Compound; Symmetry; Case; Method; Remark; Result
HfMn4Sc; F-43m; -; ML-r2SCAN; -; C11 174 GPa
Ga2Ir3Zn; P4/mmm; -; ML-r2SCAN; -; D(EF) 0.168 per eV per atom
Sc4Mg5Mn2; P2/m; -; ML-r2SCAN; -; DOS at the Fermi level 0.77 per eV per atom
CTeTh3; P21/m; -; ML-r2SCAN+rVV10; -; cohesive energy 6.54 eV/atom
BaLaMn2O5; P4/nmm; -; ML-r2SCAN+U; -; maximum phonon gap width Δω_max 0 cm⁻¹
AgCl4Nd; I41/amd; -; ML-r2SCAN+rVV10; 4f levels left out; predicted lowest direct bandgap 3.78 eV
Ti4C2Cu; Cmcm; -; ML-r2SCAN; -; speed of longitudinal sound waves 7.91 km/s
Ca3Gd3O13Ta; P21/m; at a temperature of 300 K; ML-r2SCAN; -; 50% thermal conductivity accumulation frequency 53.4 cm⁻¹
Eu2Ca(BO3)2; C2/m; -; ML-r2SCAN+U shifted to the HSE06 gap; -; refractive index at a wavelength of 589 nm 1.96
Ag17Sb2Ti4Zn8; P-31m; -; ML-r2SCAN; -; D(EF) 0.353 per eV per atom
amorphous Sn83Ge17 oxide; -; -; ML-r2SCAN with HSE06's shift; "a learned potential made the glass; this method failed a lab check"; refractive index (633 nm) 2.041
Pt2S18Ta6Ti; Fdd2; -; ML-r2SCAN+rVV10; -; zero-point vibrational energy (ZPVE) 43.1 meV per atom
AlF6Ga; Fm-3m; (111) slab; ML-r2SCAN; -; predicted surface band gap 5.16 eV
N2Sn3Sr9; P-3m1; -; ML-r2SCAN; -; worst-axis ρ0λ 49.6 ×10⁻¹⁶ Ω m²
BeGa2Se4; Fddd; N on Se's site, in the growth that favours it most; ML-r2SCAN+rVV10 with HSE06 band edges; further charges may be stable; E_f(q = -1, EF = E_VBM) 3.32 eV
SrFe4N12; Im-3; -; ML-r2SCAN; -; D(EF) 0.239 per eV per atom
Cl6CrPbRb; P312; -; ML-r2SCAN+U+rVV10; -; effective mass of electrons in the (001) plane 16.6 m0
Ru2VO7; P21/c; -; ML-r2SCAN+rVV10; -; energy of the lowest non-ferromagnetic order relative to the ferromagnetic state -81 meV per magnetic atom
K3LiO7P2; C2221; (110) slab; ML-r2SCAN; -; position of filled surface states above the valence band edge 0.440 eV
Ge4Ru3SnSr2; P422; -; ML-r2SCAN; -; C_abs/V of a small sphere in water (700–1350 nm) 6.80 μm²/μm³
AsGaS9Tb4; Aea2; -; ML-r2SCAN shifted to the HSE06 gap; -; refractive index at a wavelength of 589 nm 2.74
F4Ge; I4/mmm; -; ML-r2SCAN+rVV10; -; energy spacing of the two uppermost valence bands 0.108 eV
Ni (111) deposited on Ta-terminated 211 MAX-type Ta2AlC (0001); -; -; ML-r2SCAN+rVV10; -; film–substrate separation 2.14 Å
SrAu3Ga2; P6/mmm; -; ML-r2SCAN; -; intensity reflection coefficient at 450 nm 58.7 %